compound & space group & case & functional & median speed (heat carriers) [km/s] \\
\hline
AgZn$_{2}$InS$_{4}$ & I-42m & calculated at 300 K & ML-r²SCAN & 1.98 \\